These calculated values have been blurred a little, so none is exact.

Approximate HSE06+SOC puts the shift of the electron barrier for In substituting for Si in atomic layer 2 of the interface between amorphous Co₀.₅₀Si₀.₅₀ and Si (site 4, coordinated by 2 Co and 3 Si, sample 1) at about -0.19 eV.
If approximate r²SCAN with HSE06 band edges is used for a C₄₉-TiSi₂/Si(111) Schottky contact (remark: this method failed its lab check), the resulting hole barrier is about 0.22 eV.
Estimated electron barrier from the lower sheet into the upper for PdS2 on ZrSe2 (approximate r²SCAN+rVV10 with HSE06 band edges): 0.59 eV.
Turning to the GaSe/SnSe₂ vdW heterojunction, the approximate r²SCAN+rVV10 with HSE06 band edges electron barrier from the lower sheet into the upper amounts to 1.87 eV.
System: the vacancy–vacancy complex (V_O–V_Sc) in cubic scandium(III) oxide; functional: approximate HSE06; binding energy (positive if they attract) (Fermi level at mid-gap): 2.7 eV.
Result for the Ga–vacancy complex (Ga_Si–V_Si) in diamond cubic elemental silicon, approximate r²SCAN level, binding energy (positive if they attract) (Ga_Si(-1) + v_Si(+1) → Ga_Si–v_Si(0)): 0.91 eV.
As for the C–Li complex (C_O–Liᵢ) in monoclinic gallia, the metastable transition level below conduction band (+1/0) with approximate HSE06 comes out at -0.1 eV.
Approximate r²SCAN predicts the transition level above valence band (+1/-1) for a H interstitial (Hᵢ) in monoclinic ordered Hf₀.₅Zr₀.₅O₂ (Pc, long-range-ordered alloy) to be 3.34 eV.
Result for the Cd–S complex (Cd_Ga–S_N) in hexagonal gallium(III) nitride, approximate HSE06 level, binding energy (positive if they attract) (between neutral defects): 3.16 eV.
